Properties predicted by machine learning:

ML-DFT-r2SCAN gives Zr2V4Ga3La3 [I-4] a formation energy of -0.25 eV/atom. ML-r²SCAN+rVV10 gives Bi2O2(SO3) [P1] a formation energy of -1.38 eV/atom.